A machine-learned model estimated all of the following values to approximate the stated functional; they are not calculations or measurements. Some random noise has been added.

Entry for the Pt(001)/LiNbO₃(112̄0) interface with 1.3e15 atoms/cm² of Zr (remark: not checked against measurements): ML-estimated DFT-r2SCAN relaxed separation energy per unit area = 3.3 J m⁻².
Turning to Ru(0001) bonded to YF₃(001) with an amount of B equivalent to 1/4 ML in between (remark: not checked against measurements), the ML-estimated DFT-r2SCAN work of separation after relaxation amounts to 0.89 J m⁻².
Note on the NiAl(110)-on-WB(110) interface carrying N at a coverage of 0.17 ML (remark: this method has passed no lab check, and failed one on pairs that react): relaxed separation work with ML-estimated r²SCAN+rVV10 is about 2.74 J m⁻².
For the Cr(110)/VSi-terminated V₃Si(001) boundary decorated with 9.9 atoms of C per square nanometre (remark: not checked against measurements), the ML-estimated DFT-r2SCAN separation energy per unit area (after relaxation, impurity kept on the side that minimizes the energy) is 4.22 J m⁻².
Here the work of separation for the Rh(111)/KBr(001) boundary decorated with Mn at 5.3 atoms per nm² (remark: this method failed a lab check: a work of adhesion's change between two substrates) is given by ML-estimated r²SCAN+rVV10 as 1.4 J m⁻².
In the ML-estimated r²SCAN+rVV10 description of Ca(111) on N-terminated Ta₂N(112̄1) with N at a coverage of 1.62 ML between them (remark: this method has passed no lab check, and failed one on pairs that react), the separation energy per unit area (after relaxation, impurity kept on the side that minimizes the energy) is 1.0 J m⁻².
Going by ML-estimated DFT-r2SCAN, the separation energy per unit area (after relaxation, impurity kept on the side that minimizes the energy) for a layer of Au(111) on a substrate of baddeleyite-type HfO₂(1̄11) with Cl at a coverage of 2/3 ML sandwiched between them (remark: not checked against measurements) should be about 0.18 J m⁻².
